Within ML-r2SCAN+U, FeMnBiCdO₆ in Pc (temp. 300 K) is found to have a lattice thermal conductivity in 100 nm grains of 1.37 W/(m K).
Within ML-r2SCAN+rVV10, Ra₂OS in Pmn2₁ (temp. 300 K) is found to have a lattice thermal conductivity in 100 nm grains of 1.53 W/(m K).
Within ML-r²SCAN, Na₃AlB₂O₆ in P2₁/c (temp. 300 K) is found to have a lattice thermal conductivity in 100 nm grains of 1.48 W/(m K).
Within ML-r2SCAN+U, ZrSrSeO₆ in P312 (temp. 300 K) is found to have a lattice thermal conductivity in 100 nm grains of 3.51 W/(m K).
SrCl₂ in Fm3̄m (temp. 300 K) was studied in ML-r²SCAN, where its lattice thermal conductivity in 100 nm grains equals 2.59 W/(m K).
Cr₂CuO₄ in Pnma (temp. 300 K) was studied in ML-r2SCAN+U, where its lattice thermal conductivity in 100 nm grains equals 6.3 W/(m K).
Within ML-r²SCAN, GaBeLa₃Te₇ in P1̄ (temp. 300 K) is found to have a lattice thermal conductivity in 100 nm grains of 0.72 W/(m K).
Within ML-r2SCAN+rVV10, BiSr₂Ba₂PO in I4mm (temp. 300 K) is found to have a lattice thermal conductivity in 100 nm grains of 1.15 W/(m K).
Within ML-r²SCAN, As₂O₅ in C2/m (temp. 300 K) is found to have a lattice thermal conductivity in 100 nm grains of 8.3 W/(m K).
Within ML-r2SCAN+rVV10, AgLaO₂ in P2₁/c (temp. 300 K) is found to have a lattice thermal conductivity in 100 nm grains of 1.81 W/(m K).
Within ML-r²SCAN, Ga₂YO₄Cl in P4/mmm (temp. 300 K) is found to have a lattice thermal conductivity in 100 nm grains of 5.0 W/(m K).
Within ML-r2SCAN+U, FeCuTcO₆ in P3̄1c (temp. 300 K) is found to have a lattice thermal conductivity in 100 nm grains of 3.08 W/(m K).
Within ML-r²SCAN, Be₂SrS₄ in P1̄ (temp. 300 K) is found to have a lattice thermal conductivity in 100 nm grains of 2.68 W/(m K).
Sr₂O₄ in Immm (temp. 300 K) was studied in ML-r²SCAN, where its lattice thermal conductivity in 100 nm grains equals 4.9 W/(m K).
Within ML-r²SCAN, Sr3V2O8 in R-3m (at 300 K) is found to have a lattice thermal conductivity in 100 nm grains of 1.14 W/(m K).
RhTiMgCl₉ in P1̄ (temp. 300 K) was studied in ML-r2SCAN+rVV10, where its lattice thermal conductivity in 100 nm grains equals 1.38 W/(m K).
FeMnCsF₆ in P3̄1c (temp. 300 K) was studied in ML-r2SCAN+U, where its lattice thermal conductivity in 100 nm grains equals 0.86 W/(m K).
Within ML-r²SCAN, FeC₃ in Pnma (temp. 300 K) is found to have a lattice thermal conductivity in 100 nm grains of 21.1 W/(m K).
Na3SrIn2SnAsP4 in P2 (at 300 K) was studied in ML-r²SCAN, where its lattice thermal conductivity in 100 nm grains equals 1.16 W/(m K).
Within ML-r²SCAN, Y₃RbCl₁₀ in P4̄n2 (temp. 300 K) is found to have a lattice thermal conductivity in 100 nm grains of 0.61 W/(m K).
BaF₂ in Pnma (temp. 300 K) was studied in ML-r²SCAN, where its lattice thermal conductivity in 100 nm grains equals 1.35 W/(m K).
Within ML-r²SCAN, Al₃GdO₆ in P2₁2₁2 (temp. 300 K) is found to have a lattice thermal conductivity in 100 nm grains of 4.25 W/(m K).
Within ML-r²SCAN, SbRhSe in P2₁3 (temp. 300 K) is found to have a lattice thermal conductivity in 100 nm grains of 8.4 W/(m K).
PtMgSr₃O₆ in R3̄c (temp. 300 K) was studied in ML-r²SCAN, where its lattice thermal conductivity in 100 nm grains equals 3.82 W/(m K).